Estimates, from a fitted model

It is well established that the ML-estimated a lattice parameter of B2CFe2La (I4/mmm, no. 139) is 3.32 Å.
It is well established that the ML-estimated a lattice parameter of B2Co2GdHf (I4/mmm, no. 139) is 4.35 Å.
It is well established that the ML-estimated a lattice parameter of MnOPYb (P4/nmm, no. 129) is 3.77 Å.
It is well established that the ML-estimated a lattice parameter of AuHg (P4/mmm, no. 123) is 3.18 Å.